Formula, Symmetry, Theory, First (lowest) plasmon energy [eV]
LaFeNi₃Mg, "P6̄m2, No. 187", ML-r2SCAN, 11.3
MnGa₂Al₄, "Cmmm, No. 65", ML-r2SCAN, 15.9
Ba₂Ni₂Ge, "R3̄m, No. 166", ML-r²SCAN+rVV10, 9.7
Y₂AgSb, "P4/mmm, No. 123", ML-r2SCAN, 13.1
Ti₂Co₃Ga, "P4/mmm, No. 123", ML-r2SCAN, 16.3
La₂AsO₂, "I4/mmm, No. 139", ML-r2SCAN, 1.6
BaSrPd₂Pt, "F4̄3m, No. 216", ML-r2SCAN, 8.6
Fe8Ni2Si, C2/m, ML-r2SCAN, 17.3
LaAuSi2, P21/m, ML-r2SCAN, 14.0
Ca₄SiS, "P4/mmm, No. 123", ML-r2SCAN, 2.0
ReTi₃, "P4/mmm, No. 123", ML-r2SCAN, 11.9
Sr₄CaZr₃N₆, "Im3̄m, No. 229", ML-r2SCAN, 8.4
YNiIr₂Cd₄, "R3̄m, No. 166", ML-r2SCAN, 11.6
IrPtSi₂, "Pmc2₁, No. 26", ML-r2SCAN, 21.9
ZnAu₂Al₂, "I4/mmm, No. 139", ML-r2SCAN, 12.9
LaCaZn₂, "Pmc2₁, No. 26", ML-r2SCAN, 11.4
La₈InAl₂, "Immm, No. 71", ML-r2SCAN, 10.9
BaRhGe₃, "I4mm, No. 107", ML-r2SCAN, 13.5
Sc2Pt3CuSi4, P-4m2, ML-r2SCAN, 18.8
Mg₃Co₂Sn₂, "R3̄m, No. 166", ML-r2SCAN, 14.4
Cd₂GaAg₂HgO₄, "P3̄m1, No. 164", ML-r²SCAN+U, 2.7
Ti₆NbRh₅, "Cmmm, No. 65", ML-r2SCAN, 10.6
Hf₃Ti₃In₂, "Pmmm, No. 47", ML-r2SCAN, 15.3
Ca₄In₃Al, "Pmm2, No. 25", ML-r2SCAN, 11.2